Machine-learning estimates, not calculations

Ti8C5(01-12)/NbPd3(001) stack by ML-predicted r2SCAN+rVV10 -> W_sep 3.86 J/m²
NdHg(100)/indium(101) stack by ML-predicted r2SCAN+rVV10 -> W_sep 1.95 J/m²
NbRu(110)/lutetium monosulfide (100) stack by ML-predicted r2SCAN+rVV10 -> W_sep 2.44 J/m²
tungsten monoboride (110) with a gold(111) overlayer by ML-predicted r2SCAN+rVV10 (remark: this method has passed no lab check, and failed one on pairs that react) -> W_sep 2.45 J/m²
TiRu(110)/CaTi2O4(021) stack by ML-predicted r2SCAN+rVV10 -> W_sep 3.68 J/m²
Fm-3m Ag(110) on R-3m Sb(0001) by ML-predicted r2SCAN+rVV10 -> W_sep 1 J/m²
RuAl(110) on YVO4(110) (zircon structure) by ML-predicted r2SCAN+rVV10 (remark: this method failed a lab check: a work of adhesion's change between two substrates) -> W_sep 1.06 J/m²
V3B2(100)/strontium metatantalate (100) stack by ML-predicted r2SCAN+rVV10 (remark: this method failed a lab check: work of separation) -> W_sep 2.07 J/m²
Ti4O5(100)/bismuth(01-15) stack by ML-predicted r2SCAN+rVV10 -> W_sep 1.09 J/m²
CZTS(100)/iron disulfide (100) stack by ML-predicted r2SCAN+rVV10 -> W_sep 0.94 J/m²
KErS2(10-14)/zinc selenide (110) stack by ML-predicted r2SCAN+rVV10 -> W_sep 0.5 J/m²
Sc(0001) on Si3N4(10−10) (α-silicon nitride structure) by ML-predicted r2SCAN+rVV10 (remark: this method failed its lab check) -> W_sep 3.6 J/m²